crystal, space group, functional, remark, result
orthorhombic MoBa3O6, "Cmc21, No. 36", ML-DFT (r2SCAN), -, static εr 12.4
orthorhombic Cu2Ca3O5, "Immm, No. 71", ML-DFT (r2SCAN), without LO-TO splitting, highest-frequency Γ mode without LO–TO splitting 615 cm^-1